ML-r2SCAN+rVV10 with HSE06 band edges predicts that Fm$\bar{3}$m Ba$_2$MgWO$_6$(100) grown on I4$_1$/amd TiO$_2$(112) has a valence offset (film less substrate) of 0.75 eV. ML-r2SCAN+rVV10 with HSE06 band edges gives P$\bar{3}$m1 MgI$_2$(0001) grown on Fd$\bar{3}$m C(100), coincidence cell 3 a valence offset (film less substrate) of -0.24 eV. ML-r2SCAN+rVV10 with HSE06 band edges gives C2/m Al$_2$O$_3$(100) grown on P4/nmm SnO(001) a valence offset (film less substrate) of -3.39 eV. ML-r2SCAN+rVV10 with HSE06 band edges predicts that R$\bar{3}$m KPrS$_2$(10$\bar{1}$4) grown on I4$_1$/amd TaBO$_4$(100) (remark: 4f levels left out) has a valence offset (film less substrate) of 2.36 eV.